Formula	Symmetry	System	Functional	Result
Rb3TlCl6	P21/c	-	ML-r²SCAN+SOC	r2SCAN Eg w/ SOC 3.0 eV
Ga6Se7	P21/m	T = 300 K	ML-r²SCAN+rVV10	median mean free path of heat-carrying phonons 6 nm
KNi3S3	P-62m	-	ML-r²SCAN+rVV10	ρ_calc 4.0 g/cc
Sr2LiReN4	P-1	-	ML-r²SCAN shifted to the HSE06 gap	double refraction for 589 nm light 0.07
BaAuIn	P63/mmc	-	ML-r²SCAN	reflectance at 650 nm 62 %
Ga2AuLa2	P4/mbm	-	ML-r²SCAN	product of resistivity and electron mean free path along the most favourable axis 17 ×10⁻¹⁶ Ω m²
B2Sb6Ir2Pd3Au5	P2/m	-	ML-r²SCAN	real part of the dielectric function at 633 nm -4
Bi2S6O21	P-1	-	ML-r²SCAN	conduction-band Fröhlich electron–phonon coupling constant 8